1. CdMnAu4S8 [P-4]: ML-r²SCAN+rVV10 shifted to the HSE06 gap n at 589 nm 3.28
2. orthorhombic F8Li2NaW [#65]: ML-r²SCAN shifted to the HSE06 gap n at 589 nm 1.56